Estimates, from a fitted model

Columns: ML-estimated index of refraction; ML-estimated static dielectric constant; ML-estimated enthalpy of formation from the elements [eV atom⁻¹]; ML-estimated modulus of compression [GPa]; ML-estimated volume per atom [Å³]
rubidium lead bromide (Rb₂PbBr₆): 2.00 9.3 -1.3 12.8 34.8
MgCrH₂O₅: 1.84 6.3 -1.8 43.2 10.92
Mn0.84Co0.16WS4: 3.15 12.6 -0.70 38.0 20.9
Ni₂K(AsO₄)₂: 1.77 7.6 -1.6 55 13.14
RbCsCCl₆: 1.60 5.3 -1.3 9.4 29.4
lanthanum vanadium selenide (LaV₄Se₅): 3.25 17.3 -1.2 77 19.58
KAl(CrO4)2: 1.91 6.9 -2.1 33.8 14.53
KAl(WO₄)₂: 1.73 6.5 -2.5 42.0 15.94
Sr3CaSn2O6 (P-3m1): 2.16 15.6 -2.6 62 17.53
K₀.₆Na₀.₄FeS₂O₈: 1.69 8.4 -1.8 40.9 13.31
ErCl2: 2.21 7.7 -2.3 27.0 25.6
aluminum chromium magnesium oxide (AlCrMgO₄): 1.90 8.6 -3.0 184 9.96
Rb₃Bi₀.₀₆Sb₁.₉₄Br₉: 2.17 14.0 -1.3 13.6 37.0
calcium rubidium chromium oxide (Ca₂Rb₂Cr₃O₁₂): 1.81 7.4 -2.3 30.7 16.59
Cs2LiGaCl6: 1.67 7.0 -2.0 18.5 27.6
strontium neodymium gallium oxide (SrNdGaO₄): 2.02 19.5 -3.1 139 13.25